compound, symmetry, functional, negative of the ratio of the real to the imaginary part of the permittivity at 633 nm
ScRh3B, Pm-3m, ML-r2SCAN+rVV10, 0.00
Al4 Ga5 Pt4, I4/m, ML-r2SCAN meta-GGA, 0.17
Ag3 Fe3 Ga1 K1 Y4, I4/mmm, ML-r2SCAN meta-GGA, 0.15
Ho3 In4, Immm, ML-r2SCAN+rVV10, 0.04
Pd3 S4, R-3m, ML-r2SCAN+rVV10, 0.34
As2 Cr5 La1, Immm, ML-r2SCAN meta-GGA, 0.00
Fe4 Ni6 Sc2 Zn7, R3m, ML-r2SCAN meta-GGA, 0.27
N2 Ni1 Si1 Zn4, P31m, ML-r2SCAN meta-GGA, 0.04